Learned estimates of DFT results for possibly hypothetical materials.

Crystal  Space group  Case  Method  Remark  Result
Fm-3m Pt(111) on Fm-3m Li2S(111)  -  -  ML-r2SCAN+rVV10  this method failed a lab check  W_sep 1.01 J/m^2
Y4ZnFe2IrPd  Fdd2  (210) surface  ML-DFT-r2SCAN  -  work function φ 3.32 eV
tetragonal LuBa₂Si₂O₂S₄F₃  P4/mmm  -  ML-DFT-HSE06  -  estimated E_g 3.93 eV
La4Au2O  P21/m  -  ML-DFT-r2SCAN  -  plasma frequency 1.97 eV
palladium (111)/tetragonal zirconia-structured hafnium oxide (101) interface  -  -  ML-r2SCAN+rVV10  this method failed a lab check  W_sep 1.30 J/m^2
trigonal SnSiSe₃  P-31m  -  ML-DFT-HSE06  -  estimated E_g 0.00 eV
Sr3Ge2O7  Ccce  -  ML-DFT-HSE06  -  ε_inf 3.66
tetragonal cobalt chromite  I4₁/amd  -  ML-DFT-HSE06  -  static k value 10.0